BiScS3 (P21/m, #11), Y_Sc center; ML-DFT-HSE06 (remark: further charges may be stable); acceptor level (0/1-) above E_v 2.08 eV